Surrogate-model predictions

| formula | theory | remark | work of separation [J/m²] |
|---|---|---|---|
| ZrSe$_{3}$(001) (P2$_{1}$/m)/AlN(11$\bar{2}$0) (P6$_{3}$mc) interface | ML-predicted r2SCAN+rVV10 | - | 0.43 |
| IrO$_{2}$(100) (P4$_{2}$/mnm)/Sr$_{2}$Nb$_{5}$O$_{9}$(001) (P4/mmm) interface | ML-predicted r2SCAN+rVV10 | - | 2.44 |
| Ta(110) (Im$\bar{3}$m)/Mg$_{3}$P$_{2}$(110) (Ia$\bar{3}$) interface | ML-predicted r2SCAN+rVV10 | this method failed a lab check: work of separation | 2.61 |
| C2/c VS4(11-1) on F-43m InSb(111)A | ML-predicted r2SCAN+rVV10 | - | 0.39 |
| Fm-3m CeO2(110) on R-3m Bi2GeTe4(0001) | ML-predicted r2SCAN+rVV10 | - | 0.37 |
| Ir$_{2}$P(100) (Fm$\bar{3}$m)/Ca$_{4}$As$_{2}$O(001) (I4/mmm) interface | ML-predicted r2SCAN+rVV10 | this method failed a lab check: work of separation | 2.36 |
| CuAlO$_{2}$(01$\bar{1}$2) (R$\bar{3}$m)/SrHCl(001) (P4/nmm) interface | ML-predicted r2SCAN+rVV10 | - | 0.38 |
| TaNi$_{2}$(001) (I4/mmm)/Nb$_{5}$Se$_{4}$(110) (I4/m) interface | ML-predicted r2SCAN+rVV10 | - | 2.2 |